Values estimated by a neural network (not simulated directly)

Q: What does ML-DFT-r2SCAN give for MoPdIn2 intermetallic (I4/mmm)?
A: The intrinsic resistivity at 300 K is 27 micro-ohm cm.

Q: What does ML-DFT-HSE06 give for F substituting for O in barium bismuth aluminum oxide (BaBiAlO4) (P21/m) (remark: further charges may be stable)?
A: The (0/+1) donor level above the valence band is 3.4 eV.